Wherever a method is named below, the value is a machine-learned estimate of what it would give, not a calculation or measurement. Some random noise has been added.

Property: pair binding energy (energy of the isolated neutral defects minus that of the neutral pair); system: the Y_Ge substitutional defect next to the Re-on-Ge substitution in SiGe, ordered as zinc blende (the real alloy is random); surrogate HSE06 value: 1.1 eV.
This section concerns an extra Hf atom between lattice sites at the plane of contact between amorphous Zn0.7Zr0.3O1.3 and Si(001) (remark: an idealized interface; a learned potential made the glass), whose bulk-to-interface transfer energy (dopant energy at the best interface site minus that in the semiconductor) in surrogate r2SCAN is -2.1 eV.
Q: What is the surrogate HSE06 cumulative binding energy for a monovacancy with two Zn substituted in its first shell in Ge (Fd-3m) (remark: all defects neutral)? A: about 1.9 eV.
The surrogate HSE06 data give the pair binding energy for the Se vacancy adjacent to Ge at a site normally held by Mo in monolayer MoSe2 (remark: all defects neutral) as 2.4 eV.
Next is one Si atom in place of a host Se atom in the first coordination shell of one O atom in an interstitial position in bulk 2H-WSe2, where surrogate HSE06 puts the binding energy (cost of moving the two defects far apart, all species neutral) at 2.1 eV.
System: an extra Ta atom between lattice sites where Au3Zn meets Si(111) (remark: an idealized interface); functional: surrogate r2SCAN; segregation energy per dopant atom: -1.6 eV.
The surrogate r2SCAN result for the segregation energy per atom (most stable interface position minus a position inside the semiconductor) of one Pt atom in an interstitial position located at the Si(001)/Rh boundary (remark: an idealized interface) is -2.1 eV.
In this work, the neutral complex binding energy for the Hf interstitial next to the Na_i defect in quartz-type GeO2 at the surrogate HSE06 level is 0.4 eV.
Surrogate HSE06 predicts the neutral binding energy (referenced to the two isolated neutral defects, positive if pairing is favoured) for Mo occupying one Si site and a single Bi atom replacing Si in adjacent positions in the silicon lattice to be about 1.8 eV.
The surrogate HSE06 value of the binding energy (drop in energy from two distant neutral defects to one neutral pair) for a complex of a single W vacancy and the C interstitial at nearest-neighbour separation in bulk 2H-WSe2 is about 1.44 eV.
The predicted neutral-state binding energy for Nb on the Si sublattice as a nearest neighbour of the Cd_Si substitutional defect in SiC (P63mc), using surrogate HSE06, is 2.9 eV.
We consider the PdIn (CsCl type)/SiGe(001) interface with the Te_Si substitutional defect (remark: an idealized interface), for which the surrogate r2SCAN energy of segregation (dopant at the optimal interface site minus dopant in the semiconductor) is about -1.6 eV.
Note that the surrogate r2SCAN segregation energy (minimum dopant energy over interface sites minus its energy within the semiconductor) for interstitial Li at the boundary between Ge(110) and a film of Er3Si5 (AlB2 type with ordered vacancies) (remark: an idealized interface) is -1.4 eV.
The surrogate r2SCAN number for the film-substrate work of separation (including relaxation, with the impurity remaining on the surface where it is more stable) of the Au(111)-on-Ta-ended ε-Fe2N-type Ta2N(0001) interface carrying 1.1e15 N atoms per square centimetre (remark: not checked against measurements) is about 0.4 J/m2.
Going by surrogate r2SCAN+rVV10, the interfacial work of separation for La(111) deposited over an amount of Cl equivalent to 1.50 ML on B-ended Ta2B(001) (CuAl2 structure) (remark: this method has passed no lab check, and failed one on pairs that react) should be about 2.1 J/m².
The pair binding strength (energy by which the neutral pair lies below its separate neutral constituents) obtained with surrogate HSE06 for the N-on-Ge substitution directly beside the Al-on-Ge substitution in SiGe, ordered as zinc blende (the real alloy is random) is 1.1 eV.
Q: What is the surrogate r2SCAN solute segregation energy (energy with the dopant at its preferred interface site less that with it in the semiconductor) for the Ni2P (relaxed from COD 1537576)/Ge(001) heterointerface hosting a single As atom replacing Ge (remark: an idealized interface)? A: about -1.1 eV.
For Si containing C on a host lattice site and vanadium occupying one Si site as nearest neighbours, the binding energy (separated minus paired, all defects neutral) expected from surrogate HSE06 is 1.27 eV.
